Compound  Symmetry  Theory  Remark  Result
SiO$_2$-doped ZnO glass (14 mol% SiO$_2$)  -  ML-r²SCAN+rVV10  a learned potential made the glass  ΔE$_f$ -1.82 eV atom⁻¹
V$_6$FGe  Pm$\bar{3}$  ML-r2SCAN meta-GGA  -  bulk modulus B 199 GPa
Ba$_4$Sc$_2$In$_4$Se$_{13}$  C2/m  ML-HSE06 hybrid DFT  -  ΔE$_f$ -1.54 eV atom⁻¹
Ba$_5$ZnGe$_2$SeO$_{13}$  Cc  ML-r2SCAN meta-GGA  -  m$_e$* 0.58 mₑ